Properties predicted by machine learning for known or invented materials

When a (110)-oriented C2H4N8O6 surface (space group #13) is calculated with ML-r2SCAN, the ionisation energy is 7.61 eV.
We ran ML-r2SCAN on the (101) surface of Ca2Zr3O8 (space group P-1) and found that its ionisation energy is 6.17 eV.